Surrogate-model predictions

α-Al2O3 in R-3c, No. 167, O_i-Cl_O pair by ML-predicted HSE (remark: shallow levels aren't counted) -> transition level above valence band (+3/+2) 0.15 eV
rutile GeO2 in P42/mnm, Cu on Ge's site next to Sb on Ge's site by estimated HSE -> binding energy (positive if they attract) (Cu_Ge(-3) + Sb_Ge(+1) → Cu_Ge–Sb_Ge(-2)) 1.3 eV
alpha-quartz O2Si in P3221, No. 154, Fe_i-S_O pair by ML-HSE -> binding energy (positive if they attract) (S_O(0) + Fe_i(0) → S_O–Fe_i(0)) 0.33 eV
diamond cubic Si in Fd-3m, interstitial Cl next to interstitial vanadium (V, which isn't a vacancy) by ML-estimated HSE -> binding energy (positive if they attract) (Cl_i(+1) + vanadium_i(0) → Cl_i–vanadium_i(+1)) 1.07 eV
zinc-blende AsGa in F-43m, No. 216, Vac_Ga-F_As pair by estimated HSE -> binding energy (positive if they attract) (F_As(+2) + v_Ga(-1) → F_As–v_Ga(+1)) 2.16 eV
wurtzite AlN in P63mc, No. 186, K_i-Vac_N pair by ML-estimated HSE -> binding energy (positive if they attract) (v_N(-2) + K_i(+1) + e⁻ → v_N–K_i(-2)) 2.86 eV
zircon-type O4SiZr, Sn_Si-Ge_Si pair by ML-HSE -> binding energy (positive if they attract) (Ge_Si(0) + Sn_Si(-2) → Ge_Si–Sn_Si(-2)) 0.17 eV
sphalerite-type CdTe, N_Te-In_Cd pair by ML-estimated HSE -> binding energy (positive if they attract) (In_Cd(+1) + N_Te(-1) → In_Cd–N_Te(0)) 0.48 eV